ML estimates (not first-principles results).

Crystal; Space group; Method; Remark; Result
AcAuSe2; R-3m, no. 166; ML-r2SCAN shifted to the HSE06 gap with spin–orbit coupling; -; refractive index at long wavelengths 2.36
interface between Ni(111) and bixbyite-structured In2O3(110); -; ML-r2SCAN+rVV10; this method failed a lab check; work of adhesion (at most twice the metal's surface energy) 1.99 J/m²